ML estimates for materials that may not exist (not calculations).

Compound, Space group, Case, Theory, Remark, Result
TaCr5ReB2, "Pmma, orthorhombic", -, ML-r²SCAN, -, average linear thermal expansion coefficient at room temperature 6 ppm/°C
"junction between β-(ScxGa1−x)2O3 (x = 0.125) and β-(AlxGa1−x)2O3 (x = 0.375), coherently strained to (−201)-oriented β-Al0.25Ga1.75O3", -, -, an ML model of a dielectric-dependent hybrid with spin–orbit coupling, this method failed a lab check, valence-band offset (first layer minus the second layer) 0.1 eV
V(OH)F(10-14) slab, "R3m, rhombohedral", -, ML-r2SCAN+rVV10, -, surface energy 0.8 J/m²
Mg2Y/AlGaAs2(110), -, -, ML-r²SCAN, -, γ_int -1.0 J/m²
ZnGaAlS2Se2, "P1, triclinic", -, ML-r2SCAN+rVV10, -, hole mass 1.0 m_0
Na4HfO4, "P-1, triclinic", -, ML-r²SCAN, -, hole mass 13 m_0
Ta4BSe5(001) slab, "C2/m, monoclinic", -, ML-r2SCAN+rVV10, -, work function φ 5.4 eV
"SiO2/HfO2 (amorphous, dipole layer: Ti oxide)", -, -, ML-r²SCAN, a learned potential made the glass; this method failed a lab check; the HfO2 is largely crystalline, change in threshold voltage -0.09 V
non-crystalline germanium tantalum oxynitride (Ge0.94Ta0.06O1.632N0.266), -, -, ML-r²SCAN, a learned potential made the glass, formation energy E_f -1.9 eV atom⁻¹
Al3Pu(BO3)4, P1, -, ML-r²SCAN, -, r2SCAN-BTE orientationally averaged lattice thermal conductivity at room temperature in the isotopically pure limit 10 W/m·K
ordered AlSb0.5P0.5, "I-42d, tetragonal", temperature: 300, ML-r²SCAN, -, r2SCAN-BTE orientationally averaged lattice thermal conductivity at room temperature in the isotopically pure limit 35 W/m·K
TaAs2(100)/ZnSe(100), -, -, ML-r2SCAN+rVV10 with HSE06 band edges, this method failed a lab check, φ_Bn 1.3 eV
Mg4CdTe3S2, P21, (101) surface, ML-r²SCAN, -, surface energy 0.4 J/m²
Pt(110)/SnO monolayer junction, -, -, ML-r2SCAN+rVV10 with HSE06 band edges, this method failed a lab check, φ_Bn 2.2 eV
Nb2TeSe6O2, "P1, triclinic", -, ML-r2SCAN+U, -, K_0 22 GPa
BaCuMgF7, "P2_1/c, monoclinic", -, ML-r²SCAN, -, ε_s 9